{"compound": "K2HgSiO4", "space_group": "#82", "method": "ML-r2SCAN shifted to the HSE06 gap", "birefringence value (Δn) at λ = 589 nm": 0.070}